crystal; symmetry; method; unscreened plasma frequency [eV]
Y₃Cu₂Si₃; Cmcm; ML-r2SCAN; 2.5
Ti₄Ga₂C₃P₃; C2/c; ML-r2SCAN; 3.0
Ti₄RuBi₂; I4/mcm; ML-r2SCAN; 1.5
SrCuGa; P2₁3; ML-r2SCAN; 2.4